Learned estimates of DFT results for possibly hypothetical materials (not calculations).

formula, method, remark, predicted optical gap E_opt from Tauc extrapolation [eV]
amorphous Ge67S21Te12, ML-r2SCAN with HSE06's shift, a learned potential made the glass; this method failed a lab check, 0.40
In0.31Si0.39Se0.3 glass, ML-r2SCAN with HSE06's shift, a learned potential made the glass; this method failed a lab check, 0.78